Values estimated by a neural network for materials that may not exist

We ran ML-DFT-HSE06 on a Hf vacancy in orthorhombic potassium gadolinium hafnium oxide KGdHfO4 [Pnma] (remark: further charges may be stable) and found that its transition level above valence band (+1/0) is 1.07 eV.
When a C substitutional on N in tetragonal barium zirconium nitride BaZrN2 [P4/nmm] is calculated with ML-r2SCAN with HSE06 band edges (remark: further charges may be stable), the transition level above valence band (+1/0) is 0.45 eV.
When an As substitutional on Se in rhombohedral Bi2Te2Se [R-3m] is calculated with ML-DFT-HSE06 (remark: further charges may be stable), the transition level above valence band (+1/0) is 0.07 eV.
We ran ML-DFT-HSE06 on Nb on Zr's site in Zr3SiO8 [I-42m] (remark: further charges may be stable) and found that its transition level above valence band (+1/0) is 3.79 eV.
When the Au self-interstitial in tetragonal strontium gold oxide SrAu2O2 [I4_1/amd] is calculated with ML-r2SCAN+rVV10 with HSE06 band edges (remark: further charges may be stable), the transition level above valence band (+1/0) is 1.89 eV.
When a Pb substitutional on Si in rhombohedral GaSiSe [R3m] is calculated with ML-DFT-HSE06 (remark: further charges may be stable), the transition level above valence band (+1/0) is 0.01 eV.
When I on Se's site in ThH2Se [Pmmn] is calculated with ML-r2SCAN with HSE06 band edges (remark: further charges may be stable), the transition level above valence band (+1/0) is 2.39 eV.
When a Ca substitutional on H in triclinic C18H17N3OS [P-1] is calculated with ML-r2SCAN+rVV10 with HSE06 band edges (remark: further charges may be stable), the transition level above valence band (+1/0) is 2.17 eV.
When interstitial Se in Mg3TeSe2 [Cc] is calculated with ML-r2SCAN+rVV10 with HSE06 band edges (remark: further charges may be stable), the transition level above valence band (+1/0) is 0.59 eV.
When a vanadium substitutional on Mg in tetragonal MgCdGe2As4 [I-4] is calculated with ML-r2SCAN+rVV10 with HSE06 band edges (remark: further charges may be stable), the transition level above valence band (+1/0) is 0.61 eV.
When a Nb substitutional on Hf in orthorhombic sodium holmium hafnium oxide NaHoHf2O6 [Imm2] is calculated with ML-r2SCAN with HSE06 band edges (remark: further charges may be stable; 4f levels left out), the transition level above valence band (+1/0) is 4.08 eV.
We ran ML-r2SCAN+rVV10 with HSE06 band edges on antisite Bi on the P sublattice in monoclinic Mg6BiSbAsP [P2_1/c] (remark: further charges may be stable) and found that its transition level above valence band (+1/0) is 0.15 eV.
We ran ML-r2SCAN with HSE06 band edges on antisite Cu on the K sublattice in rhombohedral rubidium potassium copper phosphide Rb2KCu3P2 [R-3m] (remark: further charges may be stable) and found that its transition level above valence band (+1/0) is 0.09 eV.
We ran ML-DFT-HSE06 on antisite P on the In sublattice in orthorhombic In5P3S3 [Pmm2] (remark: further charges may be stable) and found that its transition level above valence band (+1/0) is 1.11 eV.
When a Mn substitutional on Zn in orthorhombic zinc indium dysprosium oxide ZnInDyO4 [Cmcm] is calculated with ML-DFT-HSE06 (remark: further charges may be stable; 4f levels left out), the transition level above valence band (+1/0) is 1.21 eV.
When N vacancy in Mg3MoN4 [Pmn21] is calculated with ML-DD-RSH-CAM (remark: further charges may be stable), the transition level above valence band (+1/0) is 3.52 eV.
When F vacancy in Pb2BN2F [Pnma] is calculated with ML-DD-RSH-CAM (remark: further charges may be stable), the transition level above valence band (+1/0) is 2.64 eV.
When a Mn substitutional on Al in tetragonal silver gallium aluminum sulfide Ag2GaAlS4 [I-4] is calculated with ML-DFT-HSE06 (remark: further charges may be stable), the transition level above valence band (+1/0) is 0.07 eV.
We ran ML-DFT-HSE06 on a Mg substitutional on As in monoclinic ZnAs2 (remark: further charges may be stable) and found that its transition level above valence band (+1/0) is 0.30 eV.
We ran ML-r2SCAN with HSE06 band edges on an Au substitutional on Zn in rhombohedral ZnCO3 [R-3c] (remark: further charges may be stable) and found that its transition level above valence band (+1/0) is 1.55 eV.
We ran ML-DFT-HSE06 on a Cl substitutional on Se in orthorhombic yttrium cobalt selenide Y2Co2Se5 [Imm2] (remark: further charges may be stable) and found that its transition level above valence band (+1/0) is 1.38 eV.
When interstitial H in hexagonal beryllium oxide BeO [P6_3mc] is calculated with ML-DFT-HSE06 (remark: further charges may be stable), the transition level above valence band (+1/0) is 5.42 eV.
When an O substitutional on F in cubic calcium fluoride CaF2 [Fm-3m] is calculated with ML-r2SCAN with HSE06 band edges (remark: further charges may be stable), the transition level above valence band (+1/0) is 1.89 eV.
We ran ML-DFT-HSE06 on an O substitutional on As in monoclinic Zn2Ge2AsP3 [C2] (remark: further charges may be stable) and found that its transition level above valence band (+1/0) is 0.66 eV.